Output of a DFT surrogate for known or invented materials (not calculations)

- FrBiS₂ in Pmma: ML-DFT-r2SCAN bulk modulus 22.2 GPa
- Cu₇P₄AuO₂₀ in C2/c: ML-DFT-r2SCAN energy of formation -1.35 eV per atom
- Zr₈O₁₅H₂ in Pmm2, zirconium interstitial, defect formation energy minimized over growth conditions: ML-r²SCAN with HSE06 band edges (remark: further charges may be stable) formation energy with Fermi level in mid gap 2.48 eV
- CdHg₇S₈ in F-43m, mercury interstitial, defect formation energy minimized over growth conditions: ML-r²SCAN with HSE06 band edges (remark: further charges may be stable) formation energy with Fermi level in mid gap 0.16 eV
- CaMgAu in Pnma, (110) surface: ML-DFT-r2SCAN work function 3.14 eV
- NiSi₂(110)/1L GaS: ML-r²SCAN+rVV10 unrelaxed work of separation 0.31 J/m²
- amorphous 84HfO₂–16BaO (mol%): ML-r²SCAN+rVV10 (remark: a learned potential made the glass) Young's modulus 116 GPa
- Zr₅Si₃/AlN(000-1) metal-semiconductor junction: ML-DFT-r2SCAN interface energy 2.16 J/m²